ML-DFT-r2SCAN gives SrTiGa (#129) a bulk elastic modulus of 41 GPa.
ML-DFT-HSE06 predicts that Rh(ZrO3)2 (P21/c) has an ion-clamped dielectric constant of 6.1.
ML-r2SCAN+rVV10 predicts that 1L-arsenene/Ru(101̄0) has an unrelaxed interfacial cleavage energy of 3.6 J/m^2.
ML-DFT-r2SCAN gives Sr₄In₃O (#25) a shear elastic modulus of 20 GPa.
ML-r2SCAN+rVV10 predicts that the (110) surface plane of C₂HCl₅ (#14) has a surface formation energy of 0.1 J/m^2.
ML-r2SCAN+rVV10 with HSE06 band edges predicts that the rhombohedral Al₂O₃(0001)/orthorhombic BaTiO₃(010) heterointerface has a VBO (Al₂O₃ relative to BaTiO₃) of -0.3 eV.
ML-r2SCAN+rVV10 gives amorphous Si-N-C (26 at.% N and 10 at.% C, balance Si, 2.861 g/cm3) (remark: a learned potential made the glass) an E_form of -0.3 eV per atom.
ML-DFT-HSE06 predicts that Sr₃Ca₃Sc₈O₁₈ (#12) has an ion-clamped dielectric constant of 3.8.
ML-r2SCAN+rVV10 gives the (100) surface plane of LiSrAgSiTe₄ (#82) an ionization potential of 5.3 eV.
ML-r2SCAN+rVV10 predicts that W(110) bonded to rutile-type SnO₂(100) (remark: this method failed a lab check) has an interfacial cleavage energy of 3.6 J/m^2.
ML-r2SCAN+rVV10 predicts that Ir(111) on BaWO4(101) (scheelite structure) (remark: this method failed a lab check) has an interfacial cleavage energy of 0.6 J/m^2.
ML-HSE06 + SOC gives CdSe/In0.125Al0.6875Ga0.1875Sb on GaSb(001) (remark: this method failed a lab check) a VBO (CdSe relative to In₀.₁₂₅Al₀.₆₈₇₅Ga₀.₁₈₇₅Sb) of -1.3 eV.
ML-r2SCANh gives BaCuAg₂SO₈ (#156) a total (electronic + ionic) dielectric constant of 12.
an ML model of the study of adsorption in HSE06 (starting from r2SCAN's structures) predicts that the (112̄0) surface plane of CdZn₄Te₅ (#156) has a ΔE_ads(OH) at the HSE06 level of 1.2 eV.
ML-r2SCAN+rVV10 gives Co₃VTe₄ (#215) a bulk elastic modulus of 36 GPa.
ML-RPBE predicts that the (100) surface of LiZr2V2Se8 (F-43m) has a RPBE adsorption energy of CO of -0.5 eV.